MgSnVF6 (space group P-31c) by ML-r2SCAN+U → conduction-band effective mass 0.81 m0
YAu3Ga2 (space group C2/m) by ML-r2SCAN → room-temperature resistivity 41.3 micro-ohm cm
Li2CaSiSe4 (space group I-42m) by ML-r2SCAN+rVV10 → G-modulus 20.2 GPa
non-crystalline MgO-Y2O3-HfO2 (molar ratio 61:22:17.1) by ML-r2SCAN with HSE06's shift (remark: a learned potential made the glass; this method failed a lab check) → predicted optical band gap E_g from the Tauc plot 5.21 eV
amorphous Ni24Y37P22Al17 by ML-r2SCAN (remark: a learned potential made the glass) → density ρ 5.01 g/cm^3
ZrP2Se7 (space group C2/m), P and Se on each other's sites, charge: 0 by ML-r2SCAN+rVV10 → formation energy of a close antisite pair 2.50 eV
Na2VCsO5 (space group P4/nmm) by ML-r2SCAN+U (remark: without LO-TO splitting) → highest Γ-point phonon frequency 982 cm-1
CsSnSbTe3 (space group C2/m), point defect Va(Te)^×, Te-rich by ML-r2SCAN+rVV10 → ΔE_f 1.41 eV
PbZrxTi1−xO3 (x = 0.25)/Ba0.5Ca0.5Hf0.75Ti0.25O3 heterojunction on a (001) SrTiO3 substrate by an ML model of a dielectric-dependent hybrid+SOC (remark: this method failed a lab check) → valence band offset of PbZr0.25Ti0.75O3 with respect to Ba0.5Ca0.5Hf0.75Ti0.25O3 1.41 eV
LiTcO4 (space group Cmcm) by ML-HSE06 → static dielectric constant ε_0 6.36
RbGdMgSe3 (space group Cmcm) by ML-r2SCAN+rVV10 → predicted band gap 2.71 eV
3C-SiC(100)–TiNi2Ga interface by ML-r2SCAN with HSE06 band edges (remark: this method failed a lab check) → n-SBH 0.53 eV
YLaTc (space group Pnma), (100) surface by ML-r2SCAN → workfunction 2.62 eV
ZnO(000-1)–ZrSi interface by ML-r2SCAN with HSE06 band edges (remark: this method failed a lab check) → n-SBH 0.13 eV
ZnNiCuF6(10-10) surface (space group P-31c), from the bulk band edges by ML-r2SCAN+U → ionisation energy 7.03 eV
Sr3AlP3 (space group P1), neutral Sr vacancy, Sr-rich by ML-r2SCAN → ΔE_f 4.53 eV